Estimates, from a fitted model

# ML-estimated highest zone-centre phonon frequency [cm^-1]; ML-estimated volume per atom [Å³]; ML-estimated Debye temperature θ_D [K]; ML-estimated melting temperature T_m [K]; ML-estimated hardness [HV]
MnCs2I6 | 180 42.3 98.6 750 65
Sn3Zn5Te9Se | 215 30.7 188 986 170
Ca0.33V1.8P0.2O5 | 1083 12.92 466 1288 695
Sb2W | 233 21.6 283 1536 490
Zr0.99SiN0.01 | 421 17.43 529 2557 1400
Zn2Mn | 237 14.52 344 1155 270
Ba2O0.15N0.85Cl | 411 27.2 200 1383 270
SrBrCl | 195 28.6 213 1027 47
Ti2LaNaS6 | 415 20.9 312 1323 240
AgV(SiO3)2 | 1065 11.11 497 1592 1100
LiGaC4Ir4 | 1154 12.49 289 1493 1000
Ba3SrTi4Se12 | 302 25.9 213 1372 210
Co19Se12 | 289 14.89 303 1259 330
Ni6Al3Ta9Ge4C6 | 701 13.00 345 1939 630
Co4O3 | 550 10.26 417 1573 610
Pm2Se3 | 206 25.4 249 1986 280